Machine-learning estimates, not calculations

Mg(0001) coating on α-MoB-structured MoB(110) / surrogate r2SCAN+rVV10 (remark: this method has passed no lab check, and failed one on pairs that react) / W<sub>sep</sub>: 2.52 J m⁻²
BaTe(100) with an AlAs(100) overlayer / surrogate r2SCAN+rVV10 / W<sub>sep</sub>: 0.72 J m⁻²
Ba<sub>3</sub>P<sub>2</sub>O<sub>8</sub>(0001) with a ZnSnF<sub>6</sub>(01-12) overlayer / surrogate r2SCAN+rVV10 / W<sub>sep</sub>: 0.32 J m⁻²
hexagonal Si<sub>3</sub>N<sub>4</sub>(0001) with a Pm(0001) overlayer / surrogate r2SCAN+rVV10 (remark: this method failed a lab check: work of separation) / W<sub>sep</sub>: 3.16 J m⁻²
V(110) coating on N-terminated ε-Fe2N-structured Ta<sub>2</sub>N(11−21) / surrogate r2SCAN+rVV10 (remark: this method has passed no lab check, and failed one on pairs that react) / W<sub>sep</sub>: 4.51 J m⁻²
Si(111) with a Li<sub>3</sub>As(0001) overlayer / surrogate r2SCAN+rVV10 / W<sub>sep</sub>: 1.21 J m⁻²
NaH(100) with a trigonal SiO<sub>2</sub>(01-11) overlayer / surrogate r2SCAN+rVV10 / W<sub>sep</sub>: 1.98 J m⁻²
Ta(110) with a MnSb(10-10) overlayer / surrogate r2SCAN+rVV10 / W<sub>sep</sub>: 2.88 J m⁻²
trigonal Si<sub>3</sub>N<sub>4</sub>(10-10) with a CaHBr(001) overlayer / surrogate r2SCAN+rVV10 / W<sub>sep</sub>: 0.41 J m⁻²
Ba(110) coating on β-YF3-structured YF<sub>3</sub>(111) / surrogate r2SCAN+rVV10 (remark: this method failed a lab check: a work of adhesion's change between two substrates) / W<sub>sep</sub>: 0.75 J m⁻²
SnTe(100) with an YCuS<sub>2</sub>(100) overlayer / surrogate r2SCAN+rVV10 / W<sub>sep</sub>: 0.43 J m⁻²
InBr(010) with a Ca<sub>3</sub>PN(100) overlayer / surrogate r2SCAN+rVV10 / W<sub>sep</sub>: 1.02 J m⁻²
CuSe<sub>2</sub>(010) with a Ti<sub>2</sub>AlN(0001) overlayer / surrogate r2SCAN+rVV10 / W<sub>sep</sub>: 3.73 J m⁻²
C2/m TaSb2(001) on I4/mcm AgAuF4(112) / surrogate r2SCAN+rVV10 (remark: this method failed a lab check: work of separation) / W<sub>sep</sub>: 4.04 J m⁻²
MgPdF<sub>6</sub>(01-12) with a PdCoO<sub>2</sub>(01-15) overlayer / surrogate r2SCAN+rVV10 (remark: this method failed a lab check: work of separation) / W<sub>sep</sub>: 1.47 J m⁻²
Ir<sub>2</sub>P(110) with a NbAs(001) overlayer / surrogate r2SCAN+rVV10 / W<sub>sep</sub>: 4.57 J m⁻²